Output of a DFT surrogate for materials that may not exist (not calculations)

Ag3 O4 Ta1 in C2/c by ML-r²SCAN → compression modulus 79 GPa
Ga7 Mo2 Se19 Sr7 in Pm by ML-r2SCAN+rVV10 → compression modulus 43.6 GPa
Ca2 Ge1 O5 Zn1 in Pnma by ML-r²SCAN → compression modulus 110 GPa
Ca2 Hf1 O4 in Cmce by ML-r2SCAN+U+rVV10 → compression modulus 139 GPa
Fe1 Li2 O12 Sc1 Si4 in C2 by ML-r2SCAN+U+rVV10 → compression modulus 116 GPa
Bi1 F2 In1 O2 in Pbcm by ML-r2SCAN+rVV10 → compression modulus 104 GPa
La2 Mg1 N4 Si1 in Cm by ML-r2SCAN+rVV10 → compression modulus 130 GPa
Al3 In15 Y20 Zn2 in P4/nmm by ML-r²SCAN → compression modulus 62 GPa
Mg1 Y8 in Fmmm by ML-r²SCAN → compression modulus 37.9 GPa
CaIr2SiAs in P4/mmm by ML-r²SCAN → compression modulus 150 GPa
O6 Ti1 W2 in R-3c by ML-r²SCAN → compression modulus 256 GPa
In2 P4 Si1 Zn1 in I-4 by ML-r2SCAN+rVV10 → compression modulus 81 GPa
V(Ta4O4)F·2H2O in P21/c by ML-r2SCAN+U+rVV10 → compression modulus 137 GPa
Pd6 Ti1 Tl1 in P4/mmm by ML-r²SCAN → compression modulus 167 GPa
Cu3PSe3S in Pmn21 by ML-r²SCAN → compression modulus 75 GPa
B3 Co1 O6 in R3 by ML-r²SCAN → compression modulus 273 GPa
Hg1 Mo1 N2 in P6_3mc by ML-r2SCAN+rVV10 → compression modulus 187 GPa
Os2Fe2O7 in R-3m by ML-r²SCAN → compression modulus 233 GPa
Hf4 Mn5 Sb15 Zr6 in Imm2 by ML-r²SCAN → compression modulus 89 GPa
Ag1 Mg3 Pt1 Rh1 Y3 in P-6 by ML-r²SCAN → compression modulus 76 GPa
Ca1 Ga4 In1 O15 Ti1 Y3 in C2 by ML-r²SCAN → compression modulus 160 GPa
Fe3AsP3Pt2 in P2/m by ML-r²SCAN → compression modulus 141 GPa
O4 Sc1 Si1 Tl1 in P2_1 by ML-r²SCAN → compression modulus 48.5 GPa
Si16 Ti15 W1 in Cm by ML-r²SCAN → compression modulus 161 GPa